Properties predicted by machine learning for known or invented materials (not calculations):

Crystal	Symmetry	Case	Theory	Remark	Result
MoTi2C3	Imma	-	ML-r²SCAN	-	ρ(300 K) 38.6 micro-ohm cm
YK3Sb2Se6	C2/m	-	ML-r2SCAN and r2SCAN+rVV10	-	ε_s 42.0
a-SiO2 covered by crystalline Ti3ZrN4	-	-	ML-r²SCAN	a learned potential made the glass; this method failed a lab check	effective metal work function 3.35 eV
CaF2	Fm-3m	O on F's site	ML-DD-RSH-CAM	further charges may be stable	(0/-) acceptor level above the valence band 7.10 eV
interface of SrSnO3 with BaxSr1−xHfO3 (x = 0.5) on BaSn0.5Ti0.5O3(001)	-	-	an ML model of a dielectric-dependent hybrid+SOC	this method failed a lab check	conduction band offset of the second layer with respect to the first layer 1.95 eV
AlLaSe2	R-3m	-	ML-GW (G0W0 from HSE06)	-	predicted electronic band gap 0.66 eV
LaSe on a β-Ga2O3(001) substrate	-	-	ML-r2SCAN with HSE06 band edges	this method failed a lab check	n-SBH -0.01 eV
BeAl2GeAs4	I-4	(211) surface	ML-r²SCAN	-	γ_surf 0.99 J/m²